ML estimates for materials that may not exist:

ML-r2SCAN run on ZnO(000-1) covered by Ag3Sb finished: energy per unit interface area = 0.9 J/m²
an ML model of the study of a defect (r2SCAN, against HSE06's band edges, with one trapped carrier's self-interaction removed) run on Sr2P2Se6 (#14), N dopant on a P site (N_P) (remark: further charges may be stable) finished: defect formation enthalpy at mid-gap EF under the growth conditions most favourable to the defect = 2.6 eV
ML-r2SCAN run on amorphous cobalt-germanium-boron alloy (75 at.% Co, 14 at.% Ge and 11 at.% B) (remark: a learned potential made the glass) finished: ρ = 8.5 g/cm3
ML-r2SCAN+rVV10 with HSE06 band edges run on I4/mmm VNi3(101) on Fm-3m BaF2(110), fit 3 (remark: this method failed a lab check) finished: Ec − EF at the interface = 1.9 eV
ML-r2SCAN run on (331) LaYRhPd surface (#216) finished: work function φ = 2.9 eV
ML-r2SCAN with HSE06 band edges run on c-BN(110) covered by MoSi2 (remark: this method failed a lab check) finished: Ec − EF at the interface = 2.9 eV
ML-r2SCAN run on amorphous SiO2–HfO2 dielectric stack incorporating a layer of La–Pm–O with cation fractions of 50% La and 50% Pm (remark: a learned potential made the glass; this method failed a lab check; the HfO2 is largely crystalline) finished: threshold-voltage change (ΔVTH) = -0.61 V
ML-r2SCAN+rVV10 with HSE06 band edges run on NiB(010) [Cmcm]/PbS(100) [Fm-3m] interface (remark: this method failed a lab check) finished: Ec − EF at the interface = 0.0 eV
ML-HSE06 run on KCu3O2 (#164) finished: high-frequency relative permittivity = 3.9
ML-HSE06 run on Pb2UO2(CrO4)2 (#2) finished: predicted electronic band gap = 2.4 eV
ML-r2SCAN with HSE06's shift run on amorphous Te49Zn27Al24 oxide (remark: a learned potential made the glass; this method failed a lab check) finished: predicted optical band gap Eg from the Tauc plot = 3.8 eV
ML-r2SCAN+rVV10 run on MgSi2As2Br2 (#2) finished: predicted electronic band gap = 1.6 eV
ML-r2SCAN run on Ba3CaBe6Zn2N8 (I4/mmm) finished: predicted electronic band gap = 1.3 eV
ML-HSE06 run on MgTe2O5 (#60), Sb dopant on a Te site (Sb_Te) (remark: further charges may be stable) finished: (0/-1) acceptor level above the valence band = 0.6 eV
an ML model of a learned potential run on a-Si29.3La7.8O47.8N15.1 finished: ρ = 3.4 g/cm3
ML-r2SCAN run on (10-11) Hf2NiGa3 surface (#194) finished: E_surf = 1.8 J/m²